Surrogate-model predictions

formula & theory & work of separation W_sep [J/m^2] \\
\hline
P42/mnm V8N(100) on P6/mmm VB2(10-12) & ML-r2SCAN+rVV10 & 5.36 \\